amorphous Ge16Se15Te69
functional: ML-HSE06
remark: a learned potential made the glass
estimated band gap (tail states excluded): 1.4 eV

Y2Mg4Ga3Ag3Rh6 [P3m1]
functional: ML-r2SCAN
ω_p: 3.9 eV

In0.375Al0.625P/AlAs0.5625Sb0.4375 on InP(001)
functional: ML-HSE06 with spin–orbit coupling
remark: this method failed a lab check
valence-band offset (In0.375Al0.625P minus AlAs0.5625Sb0.4375): -0.5 eV

Sc4S3O3 [R3m]
functional: ML-HSE06+D3
remark: without LO-TO splitting
highest Γ-point phonon frequency: 598 cm⁻¹

V3Se4 [I-43d, #220], neutral Se monovacancy (v_Se), μ_Se at the Se-rich limit
functional: ML-r2SCAN
E_f: 3.1 eV

RuSe2 (100) [Pa-3] on SrMg2Sb2 (10-11) [P-3m1]
functional: ML-r2SCAN+rVV10 with HSE06 band edges
valence-band offset (RuSe2 minus SrMg2Sb2): -0.9 eV

IrVGe [Amm2, #38], Ge vacancy hopping, ion charge: 2, path: the easiest
functional: ML-HSE06 on a learned potential's paths
E_m: 0.9 eV

Al3Pd/amorphous HfSiO4, interfacial oxygen 7 nm⁻²
functional: ML-r2SCAN
remark: a learned potential made the glass; this method failed a lab check
effective work function of the metal on the dielectric: 3.9 eV

ZnO (10-10) [P63mc] with a Tl (10-11) [P63/mmc] overlayer
functional: ML-r2SCAN+rVV10
remark: this method failed a lab check
work of separation W_sep: 0.9 J/m^2

Cr2SnGeAu2S6 [I-4, #82]
functional: ML-r2SCANh
formation energy: -0.5 eV per atom

glassy Ge0.32Te0.15S0.53
functional: ML-r2SCAN+D3
remark: a learned potential made the glass
ΔE_f: -0.2 eV per atom

SnSc6V [P4/mmm, #123]
functional: ML-r2SCAN
bulk modulus B: 65 GPa

InSiTe3 [C2/m, #12], O at the Te position (OTe), growth conditions giving the lowest defect formation energy
functional: ML-r2SCAN+rVV10 with HSE06 band edges
remark: further charges may be stable
ΔH_f (E_F = E_VBM + E_g/2): 2.2 eV

zinc germanate (Zn2GeO4) [P-4, #81]
functional: ML-r2SCAN
high-frequency dielectric constant ε_∞ (r2SCAN): 3.5

RuPtO4 [R-3m, #166], (01-12)-oriented surface
functional: ML-r2SCAN
vacuum work function: 6.1 eV

In2CoMg [P-6m2, #187]
functional: ML-r2SCAN
estimated E_gap: 0.0 eV